hexagonal NbN(10-10)/K2Se(110) interface
functional: ML-r2SCAN+rVV10 with HSE06 band edges
remark: this method failed a lab check
Schottky barrier Φn: 1.49 eV

TmAu(100)/Cu2CdSnTe4(001) interface
functional: ML-r2SCAN+rVV10 with HSE06 band edges
remark: this method failed a lab check; 4f levels left out
Schottky barrier Φn: 0.31 eV

Nb5Se4(110)/RuGa2(111) interface
functional: ML-r2SCAN+rVV10 with HSE06 band edges
remark: this method failed a lab check
Schottky barrier Φn: 0.85 eV

Mo3Si(110)/KDyS2(10-14) interface
functional: ML-r2SCAN+rVV10 with HSE06 band edges
remark: this method failed a lab check; 4f levels left out
Schottky barrier Φn: 0.58 eV

PtSi(100)/Nb2Se9(001) interface
functional: ML-r2SCAN+rVV10 with HSE06 band edges
remark: this method failed a lab check
Schottky barrier Φn: 0.83 eV

Au(110)/CaS(100) interface
functional: ML-r2SCAN+rVV10 with HSE06 band edges
remark: this method failed a lab check
Schottky barrier Φn: 1.31 eV

TiAl3(001)/rhombohedral CuAlO2(01-12) interface
functional: ML-r2SCAN+rVV10 with HSE06 band edges
remark: this method failed a lab check
Schottky barrier Φn: 1.50 eV

LuIr2(111)/Na2Te(110) interface
functional: ML-r2SCAN+rVV10 with HSE06 band edges
remark: this method failed a lab check
Schottky barrier Φn: 0.62 eV

PtSn(10-10)/TaBO4(110) interface
functional: ML-r2SCAN+rVV10 with HSE06 band edges
remark: this method failed a lab check
Schottky barrier Φn: 0.72 eV

Nb(110)/Ag2SrSnSe4(010) (I222) interface
functional: ML-r2SCAN+rVV10 with HSE06 band edges
remark: this method failed a lab check
Schottky barrier Φn: 0.65 eV

P6/mmm NbAu2(10-11) on R-3m RbSmS2(10-14)
functional: ML-r2SCAN+rVV10 with HSE06 band edges
remark: this method failed a lab check; 4f levels left out
Schottky barrier Φn: 0.74 eV

P-62m Pd2Ge(10-10) on Fddd Sc2S3(001)
functional: ML-r2SCAN+rVV10 with HSE06 band edges
remark: this method failed a lab check
Schottky barrier Φn: 0.37 eV

TaN(10-10) (P-6m2)/Ba2OTe(001) interface
functional: ML-r2SCAN+rVV10 with HSE06 band edges
remark: this method failed a lab check
Schottky barrier Φn: 2.16 eV

Cu2SnTe3(121)/SrSnO3(010) interface
functional: ML-r2SCAN+rVV10 with HSE06 band edges
remark: this method failed a lab check
Schottky barrier Φn: 0.74 eV

HfB2(10-11)/Th2N2Te(103) interface
functional: ML-r2SCAN+rVV10 with HSE06 band edges
remark: this method failed a lab check
Schottky barrier Φn: 0.90 eV

YPt2(110)/TeO2(100) interface
functional: ML-r2SCAN+rVV10 with HSE06 band edges
remark: this method failed a lab check
Schottky barrier Φn: 1.48 eV

Ti3B4(001)/Ga3PO7(11-20) interface
functional: ML-r2SCAN+rVV10 with HSE06 band edges
remark: this method failed a lab check
Schottky barrier Φn: 0.78 eV

Cu3Sn(001)/Mg2NF(001) interface
functional: ML-r2SCAN+rVV10 with HSE06 band edges
remark: this method failed a lab check
Schottky barrier Φn: 1.81 eV

Co2B(110)/ScAlN2(010) [wurtzite (10-10)] interface
functional: ML-r2SCAN+rVV10 with HSE06 band edges
remark: this method failed a lab check
Schottky barrier Φn: 2.17 eV

Pm-3m NdZn(110) on F-43m GaAs(110)
functional: ML-r2SCAN+rVV10 with HSE06 band edges
remark: this method failed a lab check; 4f levels left out
Schottky barrier Φn: 0.57 eV

I4/mmm TiH2(101) on R-3 NaBiO3(0001)
functional: ML-r2SCAN+rVV10 with HSE06 band edges
remark: this method failed a lab check
Schottky barrier Φn: -0.67 eV

RuO2(100)/AlAs(110) interface
functional: ML-r2SCAN+rVV10 with HSE06 band edges
remark: this method failed a lab check
Schottky barrier Φn: 1.26 eV

CuAl(11-2)/CuAlSe2(101) interface
functional: ML-r2SCAN+rVV10 with HSE06 band edges
remark: this method failed a lab check
Schottky barrier Φn: 1.11 eV

Pt(100)/Ca3PN(110) interface
functional: ML-r2SCAN+rVV10 with HSE06 band edges
remark: this method failed a lab check
Schottky barrier Φn: 1.49 eV